# ML estimates for real and hypothetical materials

We ran ML-r²SCAN on melt-quenched amorphous In$_{0.36}$Sn$_{0.34}$Zn$_{0.16}$Y$_{0.14}$O$_{1.59}$ (remark: a learned potential made the glass) and found that its static dielectric constant is 15.9. When melt-quenched amorphous tellurium barium oxynitride (Te$_{0.77}$Ba$_{0.23}$O$_{0.941}$N$_{0.553}$) is calculated with ML-r²SCAN (remark: a learned potential made the glass), the static dielectric constant is 18.1. When amorphous Zr64Ni36 oxide is calculated with ML-r²SCAN (remark: a learned potential made the glass), the static dielectric constant is 21.3. We ran ML-r²SCAN on amorphous Si51Te49 (remark: a learned potential made the glass) and found that its static dielectric constant is 11.8. When amorphous Mg78Hf22 oxide is calculated with ML-r²SCAN (remark: a learned potential made the glass), the static dielectric constant is 12.8. When melt-quenched amorphous phosphorus aluminum oxynitride (P$_{0.78}$Al$_{0.22}$O$_{1.687}$N$_{0.396}$) is calculated with ML-r²SCAN (remark: a learned potential made the glass), the static dielectric constant is 5.12. When melt-quenched amorphous Se$_{0.8}$Al$_{0.08}$As$_{0.07}$Si$_{0.05}$ is calculated with ML-r²SCAN (remark: a learned potential made the glass), the static dielectric constant is 8.5. We ran ML-r²SCAN on amorphous Hf70Sr30 oxynitride with 30% N (remark: a learned potential made the glass) and found that its static dielectric constant is 18.0. We ran ML-r²SCAN on melt-quenched amorphous B$_{0.34}$Al$_{0.27}$Si$_{0.24}$Ta$_{0.15}$O$_{1.77}$ (remark: a learned potential made the glass) and found that its static dielectric constant is 5.78. When melt-quenched amorphous Si$_{0.63}$B$_{0.31}$Ta$_{0.06}$O$_{1.88}$ is calculated with ML-r²SCAN (remark: a learned potential made the glass), the static dielectric constant is 4.06. We ran ML-r²SCAN on melt-quenched amorphous Ge$_{0.75}$Zr$_{0.17}$Ti$_{0.08}$O$_{x}$ (remark: a learned potential made the glass) and found that its static dielectric constant is 8.3. When melt-quenched amorphous Si$_{0.63}$Lu$_{0.32}$Al$_{0.05}$O$_{1.81}$ is calculated with ML-r²SCAN (remark: a learned potential made the glass), the static dielectric constant is 7.08. We ran ML-r²SCAN on melt-quenched amorphous Si$_{0.43}$Zr$_{0.27}$Ga$_{0.17}$Ba$_{0.13}$O$_{1.78}$ (remark: a learned potential made the glass) and found that its static dielectric constant is 10.1. When amorphous Fe40Bi34Al18Si8 oxide is calculated with ML-r²SCAN (remark: a learned potential made the glass), the static dielectric constant is 16.7. When melt-quenched amorphous P$_{0.54}$S$_{0.21}$Ge$_{0.17}$Sb$_{0.08}$ is calculated with ML-r²SCAN (remark: a learned potential made the glass), the static dielectric constant is 13.9. We ran ML-r²SCAN on melt-quenched amorphous N$_{0.44}$K$_{0.4}$Cr$_{0.1}$H$_{0.06}$ (mass density 2.928 g cm⁻³) (remark: a learned potential made the glass) and found that its static dielectric constant is 11.6.